Calculated results with some random noise added

1. α-Al2O3 in R-3c, C on O's site next to N on O's site: approximate HSE binding energy (positive if they attract) (between neutral defects) 2.34 eV
2. monoclinic HfO2, nearest-neighbor Vac_O–In_Hf pair: approximate HSE binding energy (positive if they attract) (In_Hf(-1) + v_O(-1) → In_Hf–v_O(-2)) 1.32 eV